Within ML-DFT-r2SCAN, trigonal lithium lead neptunium oxide (Li2Pb2NpO6) (P-3) (remark: without LO-TO splitting) is found to have a highest Γ-point phonon frequency of 708 1/cm. Within ML-DFT-r2SCAN, tetragonal Ti3Mg2O2N3 (I4/mmm) is found to have a predicted band gap of 0.00 eV. the Zr5Pb3/Ge (111) metal-semiconductor junction was studied in ML-DFT-r2SCAN, where its areal energy density of the interface equals -0.34 J/m2. Within ML-HSE06 + SOC, an InAs0.875Sb0.125/In0.1875Al0.8125Sb heterostructure, pseudomorphic on InAs(001) (remark: this method failed a lab check) is found to have a valence band discontinuity ΔEv (positive if higher in InAs0.875Sb0.125) of -0.21 eV.